{"compound": "CoSO4", "space_group": "P21/c, No. 14", "system": "neutral O monovacancy, O-rich", "method": "ML-r2SCAN", "E_f [eV]": 2.99}